# Estimates from a network trained on simulations for materials that may not exist (not simulated directly)

Compound	Symmetry	Functional	Electronic permittivity
Mg6ZrS8	Fm-3m	ML-DFT (r2SCAN)	5.40